Neural-network predictions for real and hypothetical materials (not first-principles results)

| Formula | Symmetry | Theory | Energy of formation [eV/atom] |
|---|---|---|---|
| ordered La₂Sn₀.₅Ge₀.₅ | No. 11 | ML-DFT (r2SCAN) | -0.7 |
| CoLi₄SbO₆ | No. 5 | ML-r²SCAN+U | -2.0 |
| NiCs₂P₂ | No. 63 | ML-r²SCAN+rVV10 | -0.6 |
| MgZnGa4 | Pmmm | ML-DFT (r2SCAN) | 0.0 |
| BiAmO₄ | No. 36 | ML-hybrid DFT (HSE06) | -1.8 |
| Tl2Mn(SeO4)2·6H2O | P21/c | ML-r²SCAN+U | -1.1 |
| Li3LaTe | P4/nmm | ML-r²SCAN+rVV10 | -0.7 |
| Ru₂HgSm₅La | No. 44 | ML-DFT (r2SCAN) | -0.3 |